Estimated by a model fitted to DFT

ML-r²SCAN+rVV10 predicts that a film of C2/m Ga2O3(100) on Fm-3m AgBr(110) has a work per unit area to separate the interface into two free surfaces of 0.49 J/m². ML-r²SCAN+rVV10 gives a film of P6/mmm TaB2(10-12) on Fm-3m K2PtCl6(100) (remark: this method failed a lab check: work of separation) a work per unit area to separate the interface into two free surfaces of 0.98 J/m². ML-r²SCAN+rVV10 predicts that a film of Cmcm Pd3S(110) on I-42d CuGaS2(110) (remark: this method failed a lab check: work of separation) has a work per unit area to separate the interface into two free surfaces of 1.38 J/m². ML-r²SCAN+rVV10 predicts that a film of Pm-3m AuZn(100) on P4_2/mnm SnO2(100) (remark: this method failed a lab check: work of separation) has a work per unit area to separate the interface into two free surfaces of 1.81 J/m². ML-r²SCAN+rVV10 predicts that a film of Pm-3m ScPt(110) on Fm-3m Rh(111) has a work per unit area to separate the interface into two free surfaces of 4.27 J/m². ML-r²SCAN+rVV10 predicts that a film of P4_2/mnm MgF2(110) on Pnnm In4Te3(010) has a work per unit area to separate the interface into two free surfaces of 0.27 J/m². ML-r²SCAN+rVV10 predicts that Sb(0001)/brookite-type TiO2(110) (remark: this method failed a lab check: a work of adhesion's change between two substrates) has a reversible work per unit area to separate the interface into two free surfaces of 0.34 J/m². ML-r²SCAN+rVV10 predicts that a film of I4/mmm WSi2(001) on Pm-3m RbCaF3(100) (remark: this method failed a lab check: work of separation) has a work per unit area to separate the interface into two free surfaces of 0.61 J/m². ML-r²SCAN+rVV10 gives a film of P4_2/mnm RuO2(100) on P2_1/c As2Se3(010) (remark: this method failed a lab check: work of separation) a work per unit area to separate the interface into two free surfaces of 0.45 J/m². ML-r²SCAN+rVV10 gives a film of R32 Ni3S2(10-11) on P6_3/mmc Ti2AlN(10-10) a work per unit area to separate the interface into two free surfaces of 1.71 J/m². ML-r²SCAN+rVV10 gives a film of P4/mmm MnPt(101) on P-3m1 CaMg2N2(0001) (remark: this method failed a lab check: work of separation) a work per unit area to separate the interface into two free surfaces of 1.59 J/m². ML-r²SCAN+rVV10 gives Im-3m Cr(111) on Pm-3m ZrIr3(111) a work per unit area to separate the interface into two free surfaces of 4.38 J/m².